Estimates, from a fitted model

# ML-estimated formation enthalpy [eV per atom]; ML-estimated volume per atom [Å^3]
Tm2U: 0.01, 28
Th2SiGeC2: -0.60, 18.2
AcYBr6: -2.3, 32
U2SnH4O10: -2.2, 12.6
ThPCl: -2.0, 24
Sm6ThO11: -3.9, 15.5
PuS2: -1.9, 21
Sc6U2Cu6Pb6O27: -2.3, 13.1